Approximate values: calculated results with some random noise added.

In the case of the P-on-Si defect in atomic layer 3 (site 4, next to 4 Si atoms) of the Si/amorphous Ti₀.₅₀Si₀.₅₀ junction, sample 14, the ΔE_seg (bulk reference) from approximate HSE06+SOC is -0.7 eV.
Estimated ΔE_seg (bulk reference) for Al for Ge in the film (site 3, with 4 Ti, 2 Ge and 1 Si as neighbours) at a contact of amorphous Ti0.50(Si,Ge)0.50 on Si0.5Ge0.5, sample 4 (approximate HSE06+SOC): -0.6 eV.
Next is In for Si in plane 2 (site 4, with 4 Si as neighbours) at a contact of amorphous Mo0.33Si0.67 on Si, sample 2, where approximate HSE06+SOC puts the ΔE_seg (bulk reference) at about -1.6 eV.
Property: ΔE_seg (bulk reference); system: sample 9 of Si₀.₅Ge₀.₅ contacted by amorphous Ti₀.₅₀(Si,Ge)0.50 with the Si atom at site 1 of plane 3 (adjacent to 2 Ge and 2 Si) replaced by In; approximate r²SCAN (VASP, relaxed, spin orbit: False) value: -0.6 eV.
